Surrogate-model predictions for possibly hypothetical materials (not first-principles results).

At the ML-r²SCAN level, Li2GaB2 (space group P4/mbm, no. 127) shows a modulus of rigidity of 74 GPa. According to ML-r2SCAN+rVV10, a Nb2AlC(0001) [P63/mmc]/AgLaOS(102) [P4/nmm] stack (remark: this method failed a lab check) has an interfacial work of separation of 2.52 J/m².